a (110)-oriented HInSi2O6 surface (space group C2/c) was studied in ML-r2SCAN, where its ionization energy equals 7.9 eV.

Within ML-r²SCAN+rVV10, a (010)-oriented Mg10Be3Ga2Te16 surface (space group Pc) is found to have an ionization energy of 5.7 eV.

a (101)-oriented Cs3Na2Sr5P2N3 surface (space group Pnma) was studied in ML-r2SCAN, where its ionization energy equals 1.7 eV.

a (21-30)-oriented Be2AlAsSe2 surface (space group P6_3mc) was studied in ML-r2SCAN, where its ionization energy equals 5.8 eV.

Within ML-r²SCAN+rVV10, a (116)-oriented Cd3TeS2 surface (space group I-4m2) is found to have an ionization energy of 5.9 eV.

a (10-11)-oriented TlPt2Se3 surface (space group P-3m1) was studied in ML-r²SCAN+rVV10, where its ionization energy equals 5.2 eV.

Within ML-PBEsol, a (11-20)-oriented CuBe4AlO6 surface (space group P6_3/mmc) is found to have an ionization energy of 4.7 eV.

Within ML-r2SCAN, a (110)-oriented Ba2Al6O11 surface (space group Pnnm) is found to have an ionization energy of 4.9 eV.

a (110)-oriented Ti2ZrO6 surface (space group P-1) was studied in ML-r2SCAN, where its ionization energy equals 7.5 eV.

Within ML-r2SCAN, the (10-1) surface of RhCaBr5 (space group P21) is found to have an ionization energy of 6.8 eV.

a (010)-oriented Rb3IO5 surface (space group Cmcm) was studied in ML-r2SCAN, where its ionization energy equals 3.9 eV.

a (001)-oriented TlCuHfS3 surface (space group P-1) was studied in ML-r2SCAN, where its ionization energy equals 4.4 eV.

Within ML-r²SCAN+rVV10, a (-111)-oriented LiCaYMg3N4 surface (space group P1) is found to have an ionization energy of 3.3 eV.

Within ML-r2SCAN, the (10-11) surface of LiBa3SbO6 (space group R-3c) is found to have an ionization energy of 3.8 eV.

Within ML-r²SCAN+rVV10, a (110)-oriented TiBa6O8 surface (space group F-43m) is found to have an ionization energy of 2.9 eV.

Within ML-r²SCAN+rVV10, a (010)-oriented K2ZnO2 surface (space group Ibam) is found to have an ionization energy of 2.7 eV.